Values estimated by a neural network (not calculations):

ML-r²SCAN predicts that AgZn3AlTeS4 (space group P1) has an effective hole mass of 1.16 mₑ.
ML-r2SCAN+U predicts that CoF2 (space group Pbcn) has an elastic shear modulus of 35.9 GPa.
ML-r2SCAN+rVV10 with HSE06 band edges gives Fm-3m PbS(110)/I-42d MgGeP2(001) a ΔEv (PbS relative to MgGeP2) of 0.41 eV.
ML-r²SCAN predicts that the Sr2Zn5Cu51Ir6(010) surface (space group P-1) has an adsorption energy E_ads of H at the r2SCAN level of -0.57 eV.
ML-r2SCAN+rVV10 predicts that Ba2LaBiTe4 (space group P2/m) has an effective hole mass of 0.90 mₑ.
ML-HSE06 gives a Zn antisite on the In site (Zn_In) in AgZn2InSe4 (space group I-42m) (remark: further charges may be stable) a (0/-1) level relative to the valence band maximum of 0.06 eV.
ML-r²SCAN predicts that PaCuC (space group P63/mmc) has a bulk elastic modulus of 172 GPa.
ML-r2SCAN+rVV10 gives amorphous As92Mg8 oxide (remark: a learned potential made the glass) a Young's modulus (Y) of 45.9 GPa.